# Approximate values from a learned model for possibly hypothetical materials (not calculations)

| Crystal | Space group | Theory | Total solar absorptance of an opaque surface [%] |
|---|---|---|---|
| Co3Cu | No. 182 | ML-r2SCAN meta-GGA | 29.2 |
| HfTiRh4Al2 | No. 123 | ML-r2SCAN meta-GGA | 50.4 |
| Al6CoNi2IrPt2 | No. 6 | ML-r2SCAN meta-GGA | 43.5 |
| Hf2Mo4Si3C3 | No. 193 | ML-r2SCAN meta-GGA | 43.0 |
| SrPd5Ga2 | No. 71 | ML-r2SCAN meta-GGA | 39.8 |
| MgAuIn5 | P4/mmm | ML-r2SCAN meta-GGA | 15.5 |
| PtCd6O5 | C2/m | ML-r2SCAN meta-GGA | 72.2 |
| Cr7Re2Si3 | No. 131 | ML-r2SCAN meta-GGA | 40.3 |